Crystal	Symmetry	Method	Effective mass of holes [m0]
tetragonal NaMg2AlTe4	I-42m, tetragonal	ML-r2SCAN+rVV10	1.2
tetragonal MgGe4Te5	I4, tetragonal	ML-r2SCAN+rVV10	0.17
Na3Ag(PO4)2	C2/m	ML-r²SCAN	4
tetragonal NdRhS3	I-42m, tetragonal	ML-r²SCAN	1.0
elpasolite Rb2NaBiF6	-	ML-r²SCAN	4
monoclinic Ca3Co2Mo2O12	Cc, monoclinic	ML-r2SCAN+U	5
monoclinic Rb2Fe2Se7	C2/c, monoclinic	ML-r²SCAN	5
tetragonal Mg2ZnWS6	I4/m, tetragonal	ML-r²SCAN	1.0
CsPO3	Pnma	ML-r2SCAN+U	12
rhombohedral Sr2ScWO6	R-3, rhombohedral	ML-r2SCAN+U	2.9
rhombohedral Na3YHfSc2Se8	R-3m, rhombohedral	ML-r2SCAN+rVV10	0.6
cubic Na6MnH8	Fm-3m, cubic	ML-r2SCAN+U+rVV10	9